ML-HSE06 predicts that CLa2N2O2 [P-3m1, no. 164] has a predicted E_g of 5.04 eV.

ML-HSE06 predicts that AgAsSeTi [P4/nmm, no. 129] has a predicted E_g of 0.00 eV.

ML-HSE06 gives KMg2ScO4 [P2/m] a predicted E_g of 5.65 eV.

ML-HSE06 gives Cl2H38N2O4Te2Zn26 [P-1, no. 2] a predicted E_g of 2.44 eV.